Neural-network predictions for real and hypothetical materials (not calculations).

Calculations on the single-layer SnS2/In (101) interface with ML-r2SCAN+rVV10 yield a unrelaxed work of separation of 0.61 J/m².